1. (20-1)-oriented monoclinic ZnTiSiO5 surface (P21/m): ML-r2SCAN meta-GGA ionisation energy 7.5 eV
2. MgCu4Al8 (I4/mmm): ML-r2SCAN meta-GGA plasma frequency ωp 5.1 eV